Approximate values: calculated results with some random noise added.

The value we adopt for the approximate DFT (r2SCAN) (0/-) charge transition level above the VBM of the complex formed by S substituting for O and Zr substituting for Si (S_O–Zr_Si) in quartz (silicon dioxide) (P3221) is 6.55 eV.
Estimated E(solute at interface) − E(solute in bulk Al0.25Ga0.75As) for Al- or Ga-site Sc at the Al0.25Ga0.75As-on-GaAs(001) interface (1.56×10¹⁴ atoms/cm²) (approximate DFT (r2SCAN)): about 0.05 eV.
Note on interfacial As-site Sb in the AlAs/GaAs(001) heterostructure (0.78×10¹⁴ atoms/cm²): shift of the VBO and CBO (AlAs − GaAs) with approximate DFT (r2SCAN) is about -0.01 eV.
The segregation energy relative to the bulk obtained with approximate r2SCAN (VASP, relaxed, k points: 4) for B for Si in plane 3 (site 1, with 4 Si as neighbours) at a contact of amorphous Ti0.50Si0.50 on Si, sample 26 is -1.01 eV.
For half-Heusler ZrCoBi(110)/antiperovskite Sr3BiN(110), we find the approximate r2SCAN+rVV10 with HSE06 band edges valence band offset of ZrCoBi with respect to Sr3BiN to be about -0.1 eV.
Based on approximate DFT (r2SCAN), the E(solute at interface) − E(solute in bulk Si0.75Ge0.25) for interstitial hydrogen at the interface of silicon grown on (001)-oriented Si0.75Ge0.25 (0.83×10¹⁴ atoms/cm²) (remark: the alloy is an ordered stand-in) is estimated at 0.0 eV.
In the case of Cu-doped Mo at 400 K, the grain boundary segregation free energy from approximate DFT (r2SCAN) is about -0.63 eV.
Method: approximate hybrid DFT (HSE06); property: binding energy Eb for neutral pair from neutral constituents (> 0 is attractive); structure: As on Si's site next to Sn on Ge's site in zinc-blende SiGe (F-43m, an ordered alloy) (remark: As_Si–Sn_Ge(+1) can rearrange into a lower defect; Sn_Ge(0) can rearrange into a lower defect); value: -0.18 eV.
Checked the approximate DFT (r2SCAN) (0 0 1) in-plane migration barrier for Br_i diffusion in beryllia (P63mc, wurtzite, q = +1) and got about 2.20 eV.
What does approximate r2SCAN+rVV10 give for the ideal work of separation (W_sep) of a cubic ZrRu(100)/B2 TiTc(100) junction? about 4.6 J/m².
In the case of a vacancy of O next to a vacancy of O in rhombohedral LaAlO3 (R-3c), the (2+/+) charge transition level above the VBM from approximate PBE0 is about 3.52 eV.
The approximate r2SCAN+rVV10 with HSE06 band edges value of the conduction band offset of MoSeS with respect to BiTeCl for the molybdenum sulfide selenide/bismuth tellurochloride vdW heterojunction is about 0.97 eV.
